Estimates, from a fitted model

For each compound: ML-estimated bulk modulus K [GPa]; ML-estimated volume per atom V₀ [Å³]; ML-estimated elastic modulus [GPa]; ML-estimated melting point [kelvin]
N2Sb is 66 13.87 122 897
FeCoLa is 75 18.34 55 1122
Yb0.01Sc0.99 is 56 25.1 76 1764
Zr3SnSi2 is 128 19.06 203 2204
Ca3N is 33.2 28.7 30.8 1193
Cs2MoSeO6 is 23.3 19.21 33.3 931
Hf3AlON is 199 14.30 265 2260
K2N2 is 21.1 21.9 29.3 697
Ir3C is 353 12.33 381 2112
Zr3TeRhAu is 127 20.4 129 1767
TiIrO4 (I41/amd) is 253 10.71 227 1793
Eu3Si2Fe is 43.8 25.2 68 1318
Ba8Cr7Te21 is 36.1 30.8 42.7 1311
ZrTiTlIr is 145 18.36 149 1737
Pr2Ge4As6C is 59 22.3 84 1132
Ta4As5 (C2/m) is 131 18.39 196 1888